## ZrAl2Sr3O9 (0001) (P-3m1, No. 164)
ML-r2SCAN results
surface energy per unit area: 1.27 J/m2

## amorphous TeO2–Nb2O5–TiO2 (50.9 mol% TeO2, 24.2 mol% Nb2O5, 24.8 mol% TiO2)
ML-r2SCAN+rVV10 results
remark: a learned potential made the glass
ΔE_f: -2.24 eV per atom

## O16H26N2Mg2 (P-1, No. 2)
ML-r2SCAN+rVV10 results
average electron effective mass: 0.60 m0

## InSm3N (R-3m, No. 166)
ML-r2SCAN, from the Fermi surface results
direction-averaged plasma frequency: 2.79 eV

## CeRbSSe (R3m, No. 160)
ML-r2SCAN+rVV10 results
predicted VBM–CBM gap: 0.82 eV

## Co3AsP2O9 (P1, No. 1)
ML-r2SCAN+U and HSE06 results
ion-clamped dielectric constant: 3.16

## manganese metasilicate (10-14) (R-3, No. 148), from the bulk band edges
ML-r2SCAN results
ionization energy: 6.05 eV

## Re2MgLi4H20 (P-4m2, No. 115)
ML-r2SCAN and HSE06 results
ion-clamped dielectric constant: 3.21

## K2NaCoC6N6 (P2_1/c, No. 14)
ML-r2SCAN results
static dielectric constant κ: 4.84

## Al12Cs8O24TeSe (110) (P-43m, No. 215)
ML-r2SCAN results
ionization energy: 3.69 eV

## Ag2ZrGe2 (I4/mmm, No. 139)
ML-r2SCAN results
orientation-averaged linear expansion coefficient α(300 K): 16.6 ppm/K

## InAs/In0.125Al0.0625Ga0.8125As heterojunction, strained to Al0.5Ga0.5P (001)
ML-HSE06 with spin–orbit coupling results
remark: this method failed a lab check
ΔE_v (first layer relative to the second layer): 0.34 eV

## In0.4375Ga0.5625As0.1875P0.8125/Hg0.5625Zn0.4375S0.9375Te0.0625 heterojunction, strained to GaAs (001)
ML-HSE06 with spin–orbit coupling results
remark: this method failed a lab check
ΔE_v (first layer relative to the second layer): 0.36 eV

## In2CsTeIClO4 (P2_1/c, No. 14)
ML-r2SCAN results
average lattice thermal conductivity κ_L at 300 K without isotope scattering (Boltzmann transport equation, r2SCAN): 0.65 W/(m K)

## YH2(110) (Fm-3m)/Mg2Ge(110) (Fm-3m) Schottky contact
ML-r2SCAN+rVV10 with HSE06 band edges results
remark: this method failed a lab check
n-type Schottky barrier: -0.03 eV

## AuAl18Bi5S36 (Pm)
ML-HSEsol results
E_f: -0.97 eV per atom

## a-SiO2/a-HfO2 (oxide layer: 75% Sc + 25% La)
ML-r2SCAN results
remark: a learned potential made the glass; this method failed a lab check; the HfO2 is largely crystalline
ΔV_th: -0.282 V

## Bi6MgO15P2 (C2, No. 5), substitutional Ta impurity at the P site (Ta_P)
ML-r2SCAN with HSE06 band edges results
remark: further charges may be stable
charge-state transition level (+/0) referenced to the VBM: 1.07 eV

## CdZn3Se4 (Pmn2_1, No. 31)
ML-r2SCAN+rVV10 results
remark: without LO-TO splitting
maximum zone-center phonon frequency (no LO-TO splitting): 227 cm-1

## amorphous La0.8Zr0.2O1.6 on GaN
ML-r2SCAN with hybrid band edges results
remark: a learned potential made the glass; this method failed a lab check
conduction band offset (insulator minus the semiconductor): 1.75 eV

## ScNi2(100) (Fd-3m)/PbSe(100) (Fm-3m) Schottky contact
ML-r2SCAN+rVV10 with HSE06 band edges results
remark: this method failed a lab check
n-type Schottky barrier: -0.10 eV

## amorphous Te73In19Ge8
ML-r2SCAN with HSE06's shift results
remark: a learned potential made the glass; this method failed a lab check
predicted Tauc gap: 0.69 eV

## La0.5Bi0.5InO3/LaAl0.75Sc0.25O3 heterojunction, strained to SrZrO3 (001)
an ML model of a dielectric-dependent hybrid with spin–orbit coupling results
remark: this method failed a lab check
ΔE_c (second layer relative to the first layer): 1.16 eV

## Sn3Co6Y2LaN3 (R-3m, No. 166)
ML-r2SCAN results
plasma frequency: 1.91 eV